{"compound": "La4N2Se3", "space_group": "C2/c", "system": "F interstitial (F(i)), under the most favorable growth conditions for the defect", "method": "ML-r2SCAN+rVV10 with HSE06 band edges", "remark": "further charges may be stable", "formation energy with Fermi level in mid gap [eV]": 1.3}
{"compound": "Hf2Pd2AlSb", "space_group": "I-42d", "system": "Sn-for-Sb substitution (Sn(Sb)), under the most favorable growth conditions for the defect", "method": "ML-r2SCAN with HSE06 band edges", "remark": "further charges may be stable", "formation energy with Fermi level in mid gap [eV]": 0.4}